# Estimates from a network trained on simulations for real and hypothetical materials

compound & space group & functional & result \\
\hline
NaRa2AmO6 & Fm-3m & ML-HSE06 & electronic contribution to the dielectric constant 4.00 \\
CrMoSiO6 & P42nm & ML-HSE06 & electronic contribution to the dielectric constant 5.68 \\
AgF3 & P6_122 & ML-r2SCAN & electronic part of the relative permittivity at the r²SCAN level 6.92 \\
SnBeCoF6 & P-42m & ML-HSE06 & electronic contribution to the dielectric constant 2.51 \\